{"compound": "P4/nmm BiOCl(001) on Pnma Ni2Si(100)", "method": "ML-r²SCAN+rVV10", "remark": "this method failed a lab check", "W_sep [J/m^2]": 0.74}
{"compound": "hexagonal HfO₉Si₃Sr", "space_group": "P6̄c2, no. 188", "system": "vacancy-mediated Sr self-diffusion, ion charge: 2, path: the easiest", "method": "ML-r²SCAN on a learned potential's paths", "diffusion barrier [eV]": 1.86}
{"compound": "YTe/Si(111), with segregated Ba", "method": "ML-r²SCAN with HSE06 band edges", "remark": "this method failed a lab check", "electron barrier height [eV]": 0.49}
{"compound": "RbMnF3", "space_group": "R3c", "system": "(11-26) surface", "method": "ML-r²SCAN+U", "γ_surf [J/m^2]": 0.55}